Surrogate-model predictions

[ML-estimated HSE06] bulk 2H-WS2, Mo on the W site beside Br on the S site: charge-conserving binding energy for Br_S(+1) + Mo_W(0) → Br_S–Mo_W(+1) = -0.06 eV
[ML-estimated HSE06] bixbyite In2O3 (Ia-3), Hf on In's site next to interstitial Cu: binding energy (positive if they attract) (Fermi level at the host's own trapped hole's level) = -0.87 eV
[ML-predicted HSE06] wurtzite BeO, F atom occupying an O site next to substitutional Sc on the Be sublattice: reaction energy gain for F_O(-1) + Sc_Be(+1) → F_O–Sc_Be(0) = 3.14 eV
[surrogate HSE06] alpha-GaN, O-on-N substitution as a nearest neighbour of an extra Cr atom between lattice sites: complex binding energy for total charge +2 = -0.51 eV
[surrogate HSE06] litharge-type SnO, nearest-neighbor pair of an extra, interstitial C atom and a Ti atom occupying a Sn site: binding energy of the neutral pair = 0.42 eV
[ML-HSE06] crystalline InGaZnO4, with Ga and Zn ordered in rows, Ca on Ga's site next to F on O's site: complex binding energy with E_F at the valence band's top = 0.3 eV
[surrogate HSE06] zinc-blende AlAs, Zr occupying one Al site in the first coordination shell of a single Be atom replacing Al: binding energy (positive if they attract) (Be_Al(-1) + Zr_Al(+1) → Be_Al–Zr_Al(0)) = 0.43 eV
[ML-estimated HSE06] HfZrO4 (Pc), single Y atom replacing Zr paired with S at a site normally held by O at nearest-neighbour distance, an ordered alloy: binding energy (positive if they attract) (S_O(0) + Y_Zr(-1) → S_O–Y_Zr(-1)) = 0.07 eV
[ML-estimated HSE06] rhombohedral LaAlO3, complex of a copper atom occupying a lanthanum site and tin on the aluminum site: binding energy (positive if they attract) (Cu_La(0) + Sn_Al(+1) → Cu_La–Sn_Al(+1)) = 0.38 eV
[ML-predicted HSE06] rutile SnO2 (P42/mnm), complex of Ca at a Sn site and a Fe interstitial: binding energy (positive if they attract) (Ca_Sn(-1) + Fe_i(+2) → Ca_Sn–Fe_i(+1)) = 2.99 eV
[surrogate HSE06] SiGe, ordered as zinc blende (the real alloy is random), one Li atom in an interstitial position directly beside interstitial H: fixed-charge binding energy (q = +2) = -0.19 eV
[ML-estimated HSE06] zinc-blende ZnSe, 1NN complex of the La_Zn substitutional defect with C at a site normally held by Se: binding energy (positive if they attract) (C_Se(0) + La_Zn(+1) → C_Se–La_Zn(+1)) = 0.66 eV
[ML-predicted HSE06] zinc-blende GaAs, Te on As's site next to interstitial Mn: binding energy at E_F = the valence band's top = -0.61 eV
[ML-estimated HSE06] zinc-blende InP, first-neighbour pair formed by the Cd-on-In substitution and Ga substituting for In: fixed-charge binding energy for Cd_In(-1) + Ga_In(0) → Cd_In–Ga_In(-1) = 0.01 eV
[ML-HSE06] wurtzite ZnO (P63mc), N on O's site next to interstitial vanadium (V, which isn't a vacancy): association energy (N(O)^1- + vanadium(i)^2+ → (N(O)–vanadium(i))^1+, isolated defects minus complex) = 1.66 eV
[estimated HSE06] m-ZrO2, W replacing a Zr atom beside Al replacing a Zr atom: binding energy (positive if they attract) (Al_Zr(0) + W_Zr(+2) → Al_Zr–W_Zr(+2)) = 0.36 eV
[ML-estimated HSE06] β-Si3N4, interstitial Na next to interstitial Na: energy lowering upon pairing, Na_i(-1) + Na_i(+1) → Na_i–Na_i(0) = 1.65 eV
[surrogate HSE06] α-quartz SiO2, Nb on Si's site next to Sb on Si's site: binding energy for E_F pinned at mid-gap = 0.12 eV
[estimated HSE06] beta-Ga2O3, Nb at a site normally held by Ga immediately neighbouring one Sc atom in place of a host Ga atom: charge-conserving binding energy for Nb_Ga(+1) + Sc_Ga(0) → Nb_Ga–Sc_Ga(+1) = 0.1 eV
[surrogate HSE06] α-Al2O3, C on Al's site next to Sc on Al's site: complex binding energy, C_Al(-3) + Sc_Al(-1) → C_Al–Sc_Al(-4) = 2 eV
[ML-HSE06] diamond (C), nearest-neighbour pair of the Mg-on-C substitution and Sc occupying one C site: neutral-state association energy = 6.42 eV
[ML-predicted HSE06] alpha-quartz GeO2 (P3121), 1NN complex of As occupying one O site with substitutional Sn on the Ge site: binding energy, neutral complex from neutral partners = 0.34 eV
[estimated HSE06] Si-I, complex of Se at a Si site and a Co atom at an interstitial site: binding energy (Fermi level at mid-gap) = 0.23 eV
[estimated HSE06] rutile TiO2, extra Ni atom between lattice sites directly beside C occupying one Ti site: binding energy (positive if they attract) (C_Ti(-1) + Ni_i(0) → C_Ti–Ni_i(-1)) = 1.23 eV